Learned estimates of DFT results for materials that may not exist (not first-principles results)

[ML-DFT (r2SCAN)] Ni3Ge [Pmmn]: ε2^inter(0.5 eV) = 59
[ML-hybrid DFT (HSE06)] BaIn2O4 [I422]: predicted Eg (with SOC) = 3.1 eV
[ML-hybrid DFT (HSE06)] PoSb2F12 [P-1]: predicted smallest direct gap = 4.8 eV
[ML-DFT (r2SCAN)] CrPdSn2O6 [Cmmm], neutral V_O: vacancy-induced change in total magnetic moment = 0.00 μB
[ML-r2SCAN+rVV10 shifted to the HSE06 gap] Rb8NpS6 [R-3]: predicted optical absorption onset relative to Eg = 0.41 eV
[ML-DFT (r2SCAN)] Co3Nb2MoP4 [Amm2]: single-crystal elastic constant C13 = 151 GPa
[ML-r2SCAN+rVV10 with HSE06 band edges] TaB2 (10-11) (P6/mmm) on ZnSe (110) (F-43m) (remark: this method failed a lab check): p-type SBH = 1.7 eV
[ML-DFT (r2SCAN)] LaCu4Ge3 [P4/mmm]: Young's modulus (Y) = 122 GPa